# ML estimates for real and hypothetical materials (not simulated directly)

According to ML-DFT-r2SCAN, Sr3Si2 [P4/mbm] has a predicted energy gap of 0.00 eV. According to ML-DFT-r2SCAN, GdY2Zr3Ta3O18 [Pm] has a predicted energy gap of 4.06 eV. At the ML-DFT-r2SCAN level, NHfSi [C2/m, monoclinic] shows a predicted energy gap of 0.00 eV. At the ML-DFT-r2SCAN level, BaSr₁₂Y₅ intermetallic [C2/m, monoclinic] shows a predicted energy gap of 0.00 eV.